Machine-learning estimates for materials that may not exist

With ML-DFT (r2SCAN), we obtain for Co2CrSn [Fm-3m] a bulk modulus of 172 GPa.
With ML-DFT (r2SCAN), we obtain for amorphous Fe49P36Si15 (remark: a learned potential made the glass; the modulus is about 15% above a fully relaxed glass's) a Young's modulus of 165 GPa.